Neural-network predictions for real and hypothetical materials:

When the monoclinic Zr5(OH2)O8(201) surface in #12 is calculated with ML-r²SCAN, the E_surf is 0.9 J m⁻².
We ran ML-r2SCAN+rVV10 on the rhombohedral PbBi2Te4(12-32) surface in #166 and found that its IP is 5.1 eV.
When P41212 TeO2(100) on Ia-3 La2O3(110) is calculated with ML-r2SCAN+rVV10 with HSE06 band edges, the valence band offset (TeO2 relative to La2O3) is 0.2 eV.
When BaGa2As2O7 in P21/c is calculated with ML-HSE, the clamped-ion dielectric permittivity ε(∞) is 3.1.
We ran ML-r2SCAN+rVV10 on a Tl(0001)/Sr-ended SrHfO3(101) stack (remark: this method failed a lab check) and found that its W_sep is 0.6 J m⁻².
We ran ML-r2SCAN on a learned potential's paths on Cr diffusion via vacancies in tetragonal Ti4CrIn3 in #123 (path: the easiest) and found that its migration barrier Em is 1.8 eV.
When the trigonal RuZn2(0001) surface in #164 is calculated with ML-RPBE, the adsorption energy of OH calculated with the RPBE functional is -0.1 eV.
We ran ML-r²SCAN on monoclinic CaGa4 in #8 and found that its enthalpy of formation is -0.4 eV/atom.
We ran ML-r²SCAN on the (101) surface of TiTa2Al in P4/mmm and found that its E_surf is 2.4 J m⁻².
We ran an ML model of the study of a defect (r2SCAN, against HSE06's band edges) on a F interstitial (F_i) in cubic CdTe in #216 (remark: further charges may be stable) and found that its E_f(defect) at EF = (EV + EC)/2 for the most favorable chemical potentials is 0.7 eV.
When the PtPb4/GaN(000-1) interface is calculated with ML-r²SCAN, the interfacial energy is 1.5 J m⁻².
When a neutral S monovacancy (VS) in tetragonal KAlP2S7 in #127 (S-rich) is calculated with ML-r2SCAN+rVV10, the formation energy E_f is 1.0 eV.
We ran ML-r2SCAN+rVV10 on P-62m Pd2Si(0001) on P4/nmm SmSF(001) (remark: this method failed a lab check) and found that its W_sep is 1.1 J m⁻².
When crystalline Ga3Hf on amorphous Al2O3 is calculated with ML-r²SCAN (remark: a learned potential made the glass), the unrelaxed work of adhesion is 1.2 J m⁻².
We ran ML-r2SCAN+rVV10 with HSE06 band edges on NaI(100) on a BaS3(001) substrate, coincidence cell 2 and found that its valence band offset (NaI relative to BaS3) is 0.3 eV.
We ran ML-RPBE on the tetragonal PaPdGa5(001) surface in #123 and found that its adsorption energy of CO calculated with the RPBE functional is -0.7 eV.
When GaSe(0001) [P63/mmc] with an YMg(100) overlayer is calculated with ML-r2SCAN+rVV10 (remark: this method failed a lab check), the W_sep is 2.3 J m⁻².
When the Os(0001)/monolayer PdS2 contact is calculated with ML-r2SCAN+rVV10 with HSE06 band edges (remark: this method failed a lab check), the n-type Schottky barrier height is 0.8 eV.
We ran ML-r²SCAN on tetragonal HgAu2F8 in #124 (remark: without LO-TO splitting) and found that its highest phonon wavenumber at q = 0 (without LO–TO splitting) is 613 cm-1.
When amorphous Ge25Si10S46Se19 is calculated with ML-r2SCAN+rVV10 (remark: a learned potential made the glass), the ρ is 3.0 g cm⁻³.
When orthorhombic La2BiInO7 in #74 is calculated with ML-r2SCAN+rVV10, the estimated E_gap is 1.4 eV.
We ran ML-r2SCAN+rVV10 on amorphous Mg93B7 oxide (remark: a learned potential made the glass) and found that its Young's modulus is 120 GPa.
When TiN(001) on Sc2O3(110) (bixbyite structure) is calculated with ML-r2SCAN+rVV10 (remark: this method failed a lab check), the W_sep is 1.3 J m⁻².
When rhombohedral SrBe2N2 in #166 is calculated with ML-r²SCAN, the bulk modulus B is 139 GPa.